Estimated by a model fitted to DFT

Formula	Symmetry	Case	Theory	Remark	Result
monoclinic zirconium dioxide	P2_1/c, monoclinic	Ge-In pair (Ge_Zr–In_Zr)	surrogate hybrid DFT (HSE06)	shallow levels aren't counted	transition level above valence band (0/-1) 0.86 eV
bixbyite indium(III) oxide	-	Ba-F pair (Ba_In–F_i)	estimated hybrid DFT (HSE06)	shallow levels aren't counted	transition level above valence band (-1/-2) 1.42 eV
alpha-quartz silicon dioxide	P3_221, trigonal	Na-F pair (Na_Si–F_i)	estimated hybrid DFT (HSE06)	-	binding energy (positive if they attract) (Na_Si(-3) + F_i(-1) → Na_Si–F_i(-4)) -1.2 eV
ordered Hf0.5Zr0.5O2	Pc, monoclinic	S-Zr pair (S_O–Zr_Hf), alloy with ordered site occupancy	ML-predicted hybrid DFT (HSE06)	-	binding energy (positive if they attract) (Fermi level at mid-gap) 0.17 eV
β-Ga2O3	C2/m	Al on Ga's site next to interstitial C	estimated hybrid DFT (HSE06)	shallow levels aren't counted	transition level above valence band (+2/+1) 2.39 eV
B4 zinc(II) oxide	-	Mg-Si pair (Mg_Zn–Si_O)	surrogate hybrid DFT (HSE06)	-	binding energy (positive if they attract) (Fermi level at the conduction band's bottom) -0.36 eV
wurtzite aluminum nitride	-	Ta-Zr pair (Ta_Al–Zr_Al)	ML-predicted hybrid DFT (HSE06)	shallow levels aren't counted	transition level below conduction band (0/-1) 0.68 eV
wurtzite BeO	P63mc	F on O's site next to Sb on Be's site	ML-predicted hybrid DFT (HSE06)	shallow levels aren't counted	transition level above valence band (+4/+2) 2.15 eV
diamond (carbon)	-	La-S pair (La_C–S_C)	ML-hybrid DFT (HSE06)	-	binding energy (positive if they attract) (between neutral defects) 3.64 eV
anatase titania	-	Ag-O pair (Ag_Ti–O_i)	estimated hybrid DFT (HSE06)	-	binding energy (positive if they attract) (between neutral defects) 0.98 eV
hexagonal gallium(III) nitride	-	Ga-Mn pair (Ga_N–Mn_Ga)	ML-estimated hybrid DFT (HSE06)	-	binding energy (positive if they attract) (Ga_N(+3) + Mn_Ga(+1) → Ga_N–Mn_Ga(+4)) 2.2 eV
diamond cubic silicon	Fd-3m, cubic	Zr-N pair (Zr_Si–N_i)	ML-hybrid DFT (HSE06)	-	binding energy (positive if they attract) (between neutral defects) 0.72 eV
molybdenite (molybdenum disulphide)	P6_3/mmc, hexagonal	Be-N pair (Be_Mo–N_S)	ML-estimated hybrid DFT (HSE06)	-	binding energy (positive if they attract) (Fermi level at mid-gap) -0.18 eV
zincblende Si0.5Ge0.5	-	B-Co pair (B_Ge–Co_i), alloy with ordered site occupancy	estimated hybrid DFT (HSE06)	-	binding energy (positive if they attract) (between neutral defects) 1.51 eV
ZB gallium(III) arsenide	-	Mg-Ni pair (Mg_Ga–Ni_i)	estimated hybrid DFT (HSE06)	-	binding energy (positive if they attract) (Mg_Ga(-1) + Ni_i(+1) → Mg_Ga–Ni_i(0)) 0.52 eV
MgO	Fm-3m	As on O's site next to P on Mg's site	ML-hybrid DFT (HSE06)	shallow levels aren't counted	transition level above valence band (0/-2) 5.65 eV
2H-tungsten diselenide	-	Zn-H pair (Zn_W–H_i)	ML-estimated hybrid DFT (HSE06)	-	binding energy (positive if they attract) (Zn_W(-1) + H_i(+1) → Zn_W–H_i(0)) 0.84 eV
rhombohedral yttrium oxyfluoride	-	vacancy-mediated Zr diffusion on the Y sublattice, q=-2	ML-DFT (r2SCAN)	-	migration barrier 3.33 eV
ferroelectric orthorhombic hafnia	-	H-N pair (H_i–N_i)	surrogate hybrid DFT (HSE06)	shallow levels aren't counted	transition level above valence band (+4/+3) 1.13 eV
4H-silicon carbide	-	Cl-N pair (Cl_C–N_C)	estimated hybrid DFT (HSE06)	shallow levels aren't counted	transition level above valence band (+4/+3) 1.23 eV
beta-silicon nitride	-	P-Sn pair (P_Si–Sn_Si)	ML-estimated hybrid DFT (HSE06)	shallow levels aren't counted	transition level above valence band (-3/-5) 5.63 eV
fluorite-type calcium fluoride	-	vacancy-mediated N diffusion on the F sublattice, q=-1	estimated DFT (r2SCAN)	-	migration barrier 1.46 eV
rutile stannic oxide	-	Ca-Li pair (Ca_Sn–Li_i)	ML-hybrid DFT (HSE06)	-	binding energy (positive if they attract) (Ca_Sn(-2) + Li_i(+1) → Ca_Sn–Li_i(-1)) 1.24 eV
Sc2O3	Ia-3	W migration by the interstitial mechanism, bixbyite, charge 0	estimated DFT (r2SCAN)	-	migration barrier 2.03 eV